Surrogate-model predictions

estimated r²SCAN+rVV10 run on Re(0001) on VSi₂(0001) (remark: this method has passed no lab check, and failed one on pairs that react) finished: ideal work of separation (W_sep) = 4.92 J/m2
estimated r²SCAN+rVV10 run on Im-3m Ta(110) on Fm-3m Ir2P(111) finished: separation work = 4.89 J/m2
estimated r²SCAN+rVV10 run on orthorhombic ZnSiN₂(120) covered by orthorhombic CuTe(001) (remark: this method failed a lab check: work of separation) finished: separation work = 0.4 J/m2
estimated r²SCAN+rVV10 run on cubic SnTe(111) covered by triclinic Bi₄O₇(010) finished: separation work = 1.27 J/m2